Neural-network predictions for real and hypothetical materials (not first-principles results):

interface of Si1−xGex (x = 0.3125) with ZnxMg1−xS (x = 0.125) on a (001) Si0.6875Ge0.3125 substrate by ML-HSE06+SOC (remark: this method failed a lab check) -> hole barrier from the first layer into the second 2.2 eV
LaRhSc3 [P-3] by ML-r2SCAN meta-GGA -> plasma frequency 1.9 eV
interface of CdSe with CdxMg1−xTe (x = 0.0625) on a (001) Zn0.125Cd0.875Te substrate by ML-HSE06+SOC (remark: this method failed a lab check) -> hole barrier from the first layer into the second 0.1 eV
orthorhombic Sr3Pt3Si [Pmmn, orthorhombic] by ML-r2SCAN meta-GGA -> bulk modulus 65 GPa